Calculated results with some random noise added

A S–Be defect pair (S_C–Be_C) in C (space group Fd-3m) was studied in approximate HSE06, where its association energy (isolated defects minus complex) for Be_C^{2-} + S_C^{2+} -> (Be_C–S_C)^{0} equals 6.46 eV.